compound & symmetry & system & method & remark & result \\
\hline
Sc2(C2O4)(TeO3)2·4H2O & P-1 & (001) surface, from the bulk band edges & ML-r²SCAN+rVV10 & - & IP 6.91 eV \\
manganese (Mn) & #229 & dilute solid solution of ruthenium & ML-r2SCAN meta-GGA & - & solution energy E$_{sol}$ (elemental solute reference) -0.46 eV \\
BaSrMnTe3 & Pnma & - & ML-HSE06 hybrid DFT & - & ion-clamped dielectric constant 6.08 \\
PO2H & P212121 & (013) surface, from the bulk band edges & ML-HSE06 hybrid DFT & - & IP 8.54 eV \\
amorphous Al$_2$O$_3$-doped ZrO$_2$ (22 mol% Al$_2$O$_3$) & - & - & ML-r²SCAN with HSE06's shift & a learned potential made the glass; this method failed a lab check & predicted Tauc gap 5.27 eV \\
Al$_2$GeSiS$_6$ & #148 & - & ML-r²SCAN+rVV10 & - & predicted E$_{gap}$ 1.92 eV \\
manganese cobalt oxide (MnCo$_2$O$_4$) & #65 & - & ML-r²SCAN+U & - & shear elastic modulus 78 GPa \\
La3VO7 & P63 & (10-10) surface & ML-r2SCAN meta-GGA & - & IP 5.86 eV \\
scheelite calcium tungstate & - & - & ML-r2SCAN meta-GGA & - & ε$_{elec}$ from r2SCAN 3.59 \\
Fm-3m CoSi2(111) on P63/mmc Hf2S(10-12), fit 4 & - & - & ML-r²SCAN+rVV10 & this method failed a lab check & W$_{sep}$ 3.69 J m⁻² \\
Pd3PtSe4 & P42/m & - & ML-HSE06 hybrid DFT & - & predicted E$_{gap}$ 0.47 eV \\
strontium tin sulfide (SrSn$_3$S$_4$) & #6 & Tb at the Sr position, in the growth regime where the defect forms most readily & ML-r²SCAN+rVV10 with HSE06 band edges & further charges may be stable & formation energy with the Fermi level at midgap 0.51 eV \\
Na2Pb(CO3)2 & R-3 & (11-20) surface & ML-r2SCAN meta-GGA & - & IP 5.56 eV \\
strontium neptunium uranium oxide (Sr$_2$NpUO$_8$) & #4 & - & ML-PBEsol+U & - & ion-clamped dielectric constant 4.83 \\
β-Al0.5Ga1.5O3/β-Al1.25In0.25Ga0.5O3 on β-AlIn0.5Ga0.5O3(010) & - & - & an ML model of a dielectric-dependent hybrid + SOC & this method failed a lab check & valence band offset of the first layer with respect to the second layer 0.24 eV \\
Ca3Zn4In2 & C2/m & - & ML-r2SCAN meta-GGA & - & plasma energy 4.25 eV \\